Neural-network predictions for possibly hypothetical materials (not simulated directly):

monolayer ZrS2/CoSi2(111) was studied in ML-r²SCAN+rVV10, where its unrelaxed work of adhesion equals 0.63 J m-2.